According to ML-DFT (r2SCAN), the (100) surface of La2ZrNbN5 [Cmc21] (from the bulk band edges) has an IP of 3.53 eV.
According to ML-r²SCAN+rVV10, the (021) surface of BaCaZnS3 [Cmcm] (from the bulk band edges) has an IP of 5.50 eV.
According to ML-r²SCAN+rVV10, a (2 0 1)-oriented surface of SnSe2 [C2/m, no. 12] (from the bulk band edges) has an IP of 6.07 eV.
According to ML-hybrid DFT (HSE06), a (2 1 0)-oriented surface of luzonite-type InGa3As4 (from the bulk band edges) has an IP of 5.03 eV.
According to ML-DFT (r2SCAN), a (3 1 -2)-oriented surface of CuCa4O5 [C2/m, no. 12] (from the bulk band edges) has an IP of 3.73 eV.
At the ML-hybrid DFT (HSE06) level, the (111) surface of BaCaFeF7 [P2/c] (from the bulk band edges) shows an IP of 9.33 eV.
According to ML-hybrid DFT (HSE06), the (2-1-12) surface of Cs2LaTa6O3Br15 [P-31c] (from the bulk band edges) has an IP of 4.87 eV.
According to ML-r²SCAN+U, a (0001)-oriented surface of CoPtF6 [R-3, no. 148] (from the bulk band edges) has an IP of 9.38 eV.
At the ML-hybrid DFT (HSE06) level, a (1 0 0)-oriented surface of Ga4AsP3 [P-43m, no. 215] (from the bulk band edges) shows an IP of 5.23 eV.
According to ML-r²SCAN+rVV10, a (1 1 0)-oriented surface of Rb2TcF6 [Fm-3m, no. 225] (from the bulk band edges) has an IP of 6.84 eV.
According to ML-DFT (r2SCAN), the (10-12) surface of CsRbBiF6 [P-31c] (from the bulk band edges) has an IP of 6.06 eV.
According to ML-r²SCAN+rVV10, a (11-23)-oriented surface of MnTe [P63mc, no. 186] (from the bulk band edges) has an IP of 6.09 eV.